Calculated results with some random noise added

Formula & Space group & Case & Theory & Result \\
\hline
wurtzite GaN & - & B on Ga's site next to Sc on Ga's site & approximate HSE06 & complex binding energy with E_F at the conduction band's bottom 0.26 eV \\
monoclinic Ga2O3 & - & first-neighbour pair formed by substitutional C on the O site and the In_Ga substitutional defect & approximate HSE06 & binding energy of the complex formed via C_O(+3) + In_Ga(0) → C_O–In_Ga(+3) 0.38 eV \\
alpha-Al2O3 & - & Ti occupying one Al site as a nearest neighbour of the La_Al substitutional defect & approximate HSE06 & binding energy for La_Al(0) + Ti_Al(-1) + e⁻ → La_Al–Ti_Al(-2) 0.09 eV \\
monoclinic HfO2 & - & P atom at an interstitial site in the +5 charge state & approximate r2SCAN & migration barrier (within the (1 0 0) plane) 2.01 eV \\
4H-SiC & P63mc & Mg replacing a Si atom next to a H atom at an interstitial site & approximate HSE06 & E(0/-1) − E_VBM 0.84 eV \\